Crystal & Method & Remark & Result \\
\hline
amorphous Te-Si-Se-Ga (16 at.% Si, 7 at.% Se and 5 at.% Ga, balance Te) & ML-DFT-HSE06 & a learned potential made the glass & predicted electronic band gap ignoring tail states 1.48 eV \\
amorphous Si26.9Ta4.1Al3.5O57.6N7.9 & ML-DFT-r2SCAN & a learned potential made the glass & predicted Eg (with band tails) 3.04 eV \\
amorphous magnesium silicon aluminum oxide (Mg0.52Si0.25Al0.23O1.365) & ML-DFT-r2SCAN & a learned potential made the glass & predicted Eg (with band tails) 4.00 eV \\
amorphous S-Sb-Si-Te (19 at.% Sb, 19 at.% Si and 16 at.% Te, balance S) & ML-r2SCAN+D3 & a learned potential made the glass & predicted electronic band gap ignoring tail states 1.84 eV \\
amorphous Se-Te-Sb-Si (36 at.% Te, 7 at.% Sb and 5 at.% Si, balance Se) & ML-DFT-HSE06 & a learned potential made the glass & predicted electronic band gap ignoring tail states 1.50 eV \\
amorphous Si25.9Y10.6O55.3N8.3 & ML-DFT-r2SCAN & a learned potential made the glass & predicted Eg (with band tails) 3.97 eV \\
amorphous La77Re12Ge11 oxide & ML-DFT-HSE06 & a learned potential made the glass & predicted Eg (with band tails) 4.43 eV \\
amorphous silicon strontium titanium oxide (Si0.45Sr0.4Ti0.15O1.6) & ML-DFT-r2SCAN & a learned potential made the glass & predicted Eg (with band tails) 3.45 eV \\
amorphous Si18.5Sc17Y2.3O54.7N7.5 & ML-DFT-r2SCAN & a learned potential made the glass & predicted Eg (with band tails) 3.60 eV \\
amorphous Ge12As13S67Te8 & ML-r2SCAN+D3 & a learned potential made the glass & predicted electronic band gap ignoring tail states 1.98 eV \\
amorphous Al16Ge6S78 & ML-r2SCAN+D3 & a learned potential made the glass & predicted electronic band gap ignoring tail states 2.07 eV \\
amorphous Mg47Al41Se6Ti6 oxide & ML-DFT-r2SCAN & a learned potential made the glass & predicted Eg (with band tails) 3.49 eV \\
amorphous Se-Ge-Sb (20 at.% Ge and 19 at.% Sb, balance Se) & ML-DFT-HSE06 & a learned potential made the glass & predicted electronic band gap ignoring tail states 2.10 eV \\
amorphous S oxynitride with 37% N & ML-DFT-r2SCAN & a learned potential made the glass & predicted Eg (with band tails) 2.86 eV \\
amorphous S-Ga (19 at.% Ga, balance S) & ML-DFT-HSE06 & a learned potential made the glass & predicted electronic band gap ignoring tail states 2.35 eV \\
amorphous Se-As (33 at.% As, balance Se) & ML-r2SCAN+D3 & a learned potential made the glass & predicted electronic band gap ignoring tail states 1.66 eV \\
amorphous Ge20Ga22Te45S13 & ML-r2SCAN+D3 & a learned potential made the glass & predicted electronic band gap ignoring tail states 1.26 eV \\
amorphous aluminum tantalum silicon oxide (Al0.64Ta0.29Si0.07O1.825) & ML-DFT-HSE06 & a learned potential made the glass & predicted Eg (with band tails) 5.03 eV \\
amorphous Te-As-S-Si-Ge (29 at.% As, 27 at.% S, 7 at.% Si and 6 at.% Ge, balance Te) & ML-DFT-HSE06 & a learned potential made the glass & predicted electronic band gap ignoring tail states 1.84 eV \\
amorphous germanium magnesium tantalum oxide (Ge0.75Mg0.2Ta0.05O1.825) & ML-DFT-r2SCAN & a learned potential made the glass & predicted Eg (with band tails) 3.51 eV \\
amorphous (Al0.54Y0.26Sc0.2)2O3 & ML-DFT-r2SCAN & a learned potential made the glass & predicted Eg (with band tails) 4.23 eV \\
amorphous Se-Ge-Sb (34 at.% Ge and 16 at.% Sb, balance Se) & ML-r2SCAN+D3 & a learned potential made the glass & predicted electronic band gap ignoring tail states 1.35 eV \\
amorphous silicon strontium tantalum oxide (Si0.45Sr0.32Ta0.23O1.795) & ML-DFT-r2SCAN & a learned potential made the glass & predicted Eg (with band tails) 4.08 eV \\
amorphous tantalum magnesium scandium oxide (Ta0.43Mg0.35Sc0.22O1.755) & ML-DFT-r2SCAN & a learned potential made the glass & predicted Eg (with band tails) 3.90 eV \\
amorphous S-Ge-Si-Sc (24 at.% Ge, 13 at.% Si and 7 at.% Sc, balance S) & ML-DFT-HSE06 & a learned potential made the glass & predicted electronic band gap ignoring tail states 2.69 eV \\
amorphous Si27.9Sr13.7O36.2N22.2 & ML-DFT-r2SCAN & a learned potential made the glass & predicted Eg (with band tails) 3.25 eV \\
amorphous Si29.7Al5.7O58.2N6.5 & ML-DFT-HSE06 & a learned potential made the glass & predicted Eg (with band tails) 5.34 eV \\
amorphous aluminum silicon scandium oxide (Al0.63Si0.3Sc0.07O1.65) & ML-DFT-HSE06 & a learned potential made the glass & predicted Eg (with band tails) 5.56 eV \\
amorphous Te-Ge-Si (23 at.% Ge and 14 at.% Si, balance Te) & ML-r2SCAN+D3 & a learned potential made the glass & predicted electronic band gap ignoring tail states 1.04 eV \\
amorphous Se98Y2 oxide & ML-DFT-r2SCAN & a learned potential made the glass & predicted Eg (with band tails) 3.00 eV \\
amorphous La24.2Mg22.4O42.7N10.7 & ML-DFT-HSE06 & a learned potential made the glass & predicted Eg (with band tails) 3.21 eV \\
amorphous Al34Ga7.5O50.9N7.6 & ML-DFT-HSE06 & a learned potential made the glass & predicted Eg (with band tails) 4.11 eV \\